Approximate values from a learned model for materials that may not exist

According to an ML model of the study of adsorption in HSE06+D4 (starting from r2SCAN's structures), the (10-12) surface of Ti3C2Sb (space group P-3m1) has an energy of adsorption of hydrogen from D4-corrected HSE06 of -0.77 eV.
According to ML-r2SCAN+rVV10, Rb3Mn2S4 (space group #15) has a bare plasma frequency ωpl of 0.74 eV.
According to ML-r2SCAN+D3, a-S65Sb20Te11Si4 (remark: a learned potential made the glass) has an energy of formation of -0.12 eV atom⁻¹.
At the ML-HSE06 + SOC level, the Al0.0625Ga0.9375As0.1875Sb0.8125/InAs heterojunction (substrate: GaSb(110)) (remark: this method failed a lab check) shows a valence band lineup (Al0.0625Ga0.9375As0.1875Sb0.8125 measured from InAs) of 0.53 eV.